tetragonal As2OSr4 (I4/mmm), fluorine-for-oxygen substitution (F_O), under the most favorable growth conditions for the defect by ML-r²SCAN+rVV10 with HSE06 band edges (remark: further charges may be stable) → formation energy with Fermi level in mid gap -0.3 eV